{"compound": "CuNdLi2OSeS", "space_group": "No. 129", "method": "ML-r²SCAN+rVV10", "enthalpy of formation [eV atom⁻¹]": -1.88}
{"compound": "Ag3SbF8", "space_group": "No. 21", "method": "ML-HSE06 hybrid DFT", "optical dielectric constant": 2.34}
{"compound": "SrLaSbTe", "space_group": "R3m", "system": "F on Te's site", "method": "ML-HSE06 hybrid DFT", "remark": "further charges may be stable", "charge-state transition level (0/+) referenced to the VBM [eV]": 0.89}
{"compound": "β-Al1.25Ga0.75O3/β-Al1.5Ga0.5O3 interface (substrate: β-In0.5Ga1.5O3(001))", "method": "an ML model of a dielectric-dependent hybrid with spin–orbit coupling", "remark": "this method failed a lab check", "band offset CBM(β-Al1.5Ga0.5O3) − CBM(β-Al1.25Ga0.75O3) [eV]": 0.15}
{"compound": "Lu6ZnGe3S13", "space_group": "C2/c", "method": "ML-r2SCAN meta-GGA", "static k value": 25.1}
{"compound": "glassy Sb23Te14S63", "method": "ML-HSE06 hybrid DFT", "remark": "a learned potential made the glass", "predicted Eg excluding tail states [eV]": 1.76}
{"compound": "Na2Cu2HfSe4", "space_group": "C2/m", "method": "ML-r²SCAN and r²SCAN+rVV10", "optical dielectric constant": 8.4}
{"compound": "Zn(0001)/SnS monolayer junction", "method": "ML-r²SCAN+rVV10 with HSE06 band edges", "remark": "this method failed a lab check", "n-type Schottky barrier height [eV]": 0.89}
{"compound": "NiLa3Mg", "space_group": "No. 4", "method": "ML-r2SCAN meta-GGA", "bare plasma frequency ωpl [eV]": 1.71}
{"compound": "SiO2(100) [P41212] covered by cubic TiNiSn(110), fit 3", "method": "ML-r²SCAN+rVV10 with HSE06 band edges", "band offset VBM(TiNiSn) − VBM(SiO2) [eV]": 3.86}
{"compound": "Sr12TiO20", "space_group": "No. 129", "method": "ML-r2SCAN meta-GGA", "bulk modulus K [GPa]": 89}
{"compound": "K2PdCO", "space_group": "P21", "method": "ML-r2SCAN meta-GGA", "remark": "without LO-TO splitting", "highest phonon wavenumber at q = 0 (without LO–TO splitting) [cm⁻¹]": 1785}
{"compound": "Ta4TiMg3O15(011) surface", "space_group": "No. 7", "method": "ML-r2SCAN meta-GGA", "surface energy γ [J/m2]": 1.27}
{"compound": "glassy Ge19Se51Pb30", "method": "ML-r²SCAN with HSE06's shift", "remark": "a learned potential made the glass; this method failed a lab check", "predicted Tauc optical gap [eV]": 1.32}
{"compound": "orthorhombic La3TaO7(110) contacted by cubic ZrRu(100)", "method": "ML-r²SCAN+rVV10 with HSE06 band edges", "remark": "this method failed a lab check", "n-type Schottky barrier height [eV]": 1.26}
{"compound": "Pd9TiMg2(113) surface", "space_group": "No. 123", "method": "ML-r2SCAN meta-GGA", "surface energy γ [J/m2]": 1.59}
{"compound": "tetragonal BaHfN2(001) covered by tetragonal Cs2HgO2(001)", "method": "ML-r²SCAN+rVV10 with HSE06 band edges", "band offset VBM(Cs2HgO2) − VBM(BaHfN2) [eV]": -2.17}
{"compound": "CaSi4O9", "space_group": "No. 5", "method": "ML-evGW0", "predicted electronic band gap [eV]": 8.82}
{"compound": "KNa4Ca4As4O16F", "space_group": "No. 82", "method": "ML-r²SCAN, quasi-harmonic to first order", "direction-averaged linear expansion coefficient αL(300 K) computed with the r2SCAN functional [ppm/°C]": 18.0}
{"compound": "Ti6VTeS2", "space_group": "P-31m", "method": "ML-r2SCAN meta-GGA", "mean linear CTE at 300 K [ppm/°C]": 10.0}
{"compound": "Ti2NiAs2", "space_group": "P63/mmc", "system": "(10-10) surface", "method": "ML-r2SCAN meta-GGA", "work function [eV]": 4.55}
{"compound": "Hf7MoN8", "space_group": "Fm-3m", "system": "N migration by the vacancy mechanism, path: the easiest", "method": "ML-r²SCAN on a learned potential's paths", "activation energy for migration [eV]": 3.14}
{"compound": "Zr2Ti5GeFe2", "space_group": "No. 127", "method": "ML-r2SCAN meta-GGA", "predicted electronic band gap [eV]": 0.00}
{"compound": "Ag2TeO4", "space_group": "No. 60", "method": "ML-r2SCAN meta-GGA", "mean linear CTE at 300 K [ppm/°C]": 10.7}
{"compound": "luzonite-type Ga3InAs4", "system": "Ge-on-Ga substitution (Ge_Ga)", "method": "ML-HSE06 hybrid DFT", "remark": "further charges may be stable", "charge-state transition level (0/+) referenced to the VBM [eV]": 0.99}
{"compound": "Pd2Ca3O6", "space_group": "No. 15", "method": "ML-r2SCAN meta-GGA", "remark": "without LO-TO splitting", "highest phonon wavenumber at q = 0 (without LO–TO splitting) [cm⁻¹]": 605}
{"compound": "Au2SnCu3MnSc3", "space_group": "No. 44", "method": "ML-r2SCAN meta-GGA", "shear modulus G [GPa]": 43.8}
{"compound": "Mo5Se5S3O2", "space_group": "No. 11", "method": "ML-r²SCAN+rVV10", "remark": "without LO-TO splitting", "highest phonon wavenumber at q = 0 (without LO–TO splitting) [cm⁻¹]": 629}
{"compound": "Se10H11NO2", "space_group": "No. 2", "method": "ML-r²SCAN+rVV10", "mh [m₀]": 3.3}
{"compound": "amorphous Sb34Se52Te14", "method": "ML-HSE06 hybrid DFT", "remark": "a learned potential made the glass", "predicted Eg excluding tail states [eV]": 1.47}
{"compound": "monolayer WS2 on Tl(0001)", "method": "ML-r²SCAN+rVV10", "unrelaxed work of separation W_sep [J/m2]": 0.44}
{"compound": "TaSiN3", "space_group": "No. 29", "method": "ML-r2SCAN meta-GGA", "remark": "without LO-TO splitting", "highest phonon wavenumber at q = 0 (without LO–TO splitting) [cm⁻¹]": 1041}